Within ML-DFT (r2SCAN), a single Bi ↔ In site swap in Al4In8Bi3 (P4/nbm, No. 125) (charge: 0) is found to have an energy to exchange two nearby atoms of 0.17 eV.
Within ML-r2SCAN with HSE06's shift, a-Si-S-Ge (31 at.% S and 30 at.% Ge, balance Si) (remark: a learned potential made the glass; this method failed a lab check) is found to have a predicted Tauc gap of 1.16 eV.